At the ML-DFT (r2SCAN) level, BaOsIrP2 (I-4m2) shows a predicted bandgap of 0.00 eV.

At the ML-DFT (r2SCAN) level, Co2NiB6Pd2Ru4 (Cmc21, No. 36) shows a predicted bandgap of 0.00 eV.

At the ML-DFT (r2SCAN) level, Cs2Zn3H8 (Pc) shows a predicted bandgap of 4.03 eV.

According to ML-r2SCAN+rVV10, Mg2CdPb3I11Br (P-1, No. 2) has a predicted bandgap of 2.65 eV.

According to ML-DFT (r2SCAN), Ta2VAu2 (I4/mmm, No. 139) has a predicted bandgap of 0.00 eV.

At the ML-DFT (r2SCAN) level, Sr14CaMg (P4/mmm, No. 123) shows a predicted bandgap of 0.00 eV.

At the ML-DFT (r2SCAN) level, SrLaPd2P2 (Pmm2, No. 25) shows a predicted bandgap of 0.00 eV.

At the ML-DFT (r2SCAN) level, Sc6Rh2Ag (Immm, No. 71) shows a predicted bandgap of 0.00 eV.

According to ML-DFT (r2SCAN), KYP4O12 (P-1, No. 2) has a predicted bandgap of 6.42 eV.

According to ML-DFT (r2SCAN), Mo3Ni20B6 (R-3c) has a predicted bandgap of 0.00 eV.

According to ML-DFT (r2SCAN), Cr2AlO2 (P-3m1, No. 164) has a predicted bandgap of 0.00 eV.

At the ML-DFT (r2SCAN) level, Sr3Pt2Zn9 (Immm, No. 71) shows a predicted bandgap of 0.00 eV.

According to ML-DFT (r2SCAN), ZrTa2Ti10Fe3 (I4/mmm, No. 139) has a predicted bandgap of 0.00 eV.

According to ML-DFT (r2SCAN), K2InCr2HfSe8 (C2, No. 5) has a predicted bandgap of 0.00 eV.

According to ML-r2SCAN+rVV10, Sn2Ti13O2 (P321, No. 150) has a predicted bandgap of 0.00 eV.

According to ML-DFT (r2SCAN), Ni3Zn2 (R-3m, No. 166) has a predicted bandgap of 0.00 eV.